According to ML-r2SCAN, Ag5 Ba2 S6 Y1(3 1 -1) (space group C2/m) (from the bulk band edges) has an E_vac − E_VBM of 4.8 eV.

According to ML-r2SCAN, the interchange of one Be atom and one Re atom in B3 Be1 Re2 (space group P3m1) (charge: 0) has a site-exchange energy for two neighboring atoms of 2.3 eV.

According to ML-r2SCAN+rVV10, Co1 In2 Te4 (space group Cm) has a shear modulus of elasticity of 16 GPa.

At the ML-r2SCAN+rVV10 level, C10H10N4O3 (space group C2) shows a predicted bandgap of 2.7 eV.

At the ML-r2SCAN+rVV10 level, face-centered cubic Ag(111) with a monoclinic Bi2In4S9(001) overlayer (remark: this method failed a lab check) shows a work of separation per unit area of 1.0 J m-2.

At the ML-r2SCAN level, LaYZn4O4 (space group Pmmn) shows a shear modulus of elasticity of 37 GPa.

According to ML-r2SCAN+U, Co1 O9 S3 Sr2 (space group Amm2) (remark: without LO-TO splitting) has a highest Γ-point phonon frequency of 1107 cm-1.

According to ML-r2SCAN+rVV10, Pb(111)/NbN(001) (rock salt structure) (remark: this method failed a lab check) has an interface separation energy of 1.0 J m-2.

According to ML-r2SCAN, a neutral C vacancy defect in C1 Fe2 Ge1 Pr1 (space group Cmcm) (C-rich) has a formation energy E_f of 1.6 eV.

According to ML-r2SCAN, Mo1 Ru3 Ti4 (space group P4/mmm) has a predicted bandgap of 0.0 eV.

According to ML-r2SCAN, Al1 La1 Mg1 Pt1 (space group Amm2) has a formation energy per atom of -0.8 eV per atom.

According to ML-r2SCAN, In1 Pu2 S5 Zr1 (space group Cmc21) has a plasma frequency of 0.9 eV.

At the ML-r2SCAN+rVV10 level, Zr-Al-O glass (cation ratio Zr:Al = 87:13) (remark: a learned potential made the glass) shows a Young's modulus of 142 GPa.

At the ML-r2SCAN level, B6 Ba6 Ca12 Ni3 W1 (space group I4/mmm) shows a shear modulus of elasticity of 11 GPa.

At the ML-r2SCAN level, Cs1 Cu1 S3 Si1 (space group C2/m) (remark: without LO-TO splitting) shows a highest Γ-point phonon frequency of 609 cm-1.

According to ML-r2SCAN+rVV10, the (100) surface of (NH4)2S2O5 (space group P-4) has an E_surf of 0.3 J m-2.